Estimates, from a fitted model

For each compound: ML-estimated total thermal conductivity [W/mK]; ML-estimated shear modulus [GPa]
Sr4GdPr3Te10 (Cm, no. 8) | 0.73 20.2
In4Te6PtS2 | 0.78 15.2
BeCdSn2P4 | 5.1 39.5
CaSnPAs | 2.4 19.2
AgRhSnSe4 | 0.9 20.3
Cs2HfTeO6 | 3.3 70
Ca0.71Sr0.29F2 | 4.1 39.1
NaNi0.84Sn1.16Se4 | 1.0 12.6
GdAg2O2Br | 0.9 20.8
BaZn2Bi2 | 1.5 20.2
K2ZrTeO6 (R3, no. 146) | 5.4 93
SiTeGa2 (I-42d, no. 122) | 8 33.5
RbC2O4 | 1.6 9.7
WSe6IBr6 | 0.58 6.9
TlPrO2 (R-3m, no. 166) | 1.6 30.3
Rb3Y2DyTe6 | 1.3 17.7
Cu0.68Na0.3In0.3Al0.7Te2 | 1.0 15.5
Na3TbGe2O7 | 2.2 32.8
CeZn2Cd2 | 20 26.8
Ba4ErB3O10 | 1.6 34.8
TlAg9Se5 | 0.19 13.2
MnFSe3 (R-3, no. 148) | 1.6 16.9
Li0.87Ag0.13InSe2 | 2.2 16.8
SmEu2TaO7 (Fd-3m, no. 227) | 2.1 77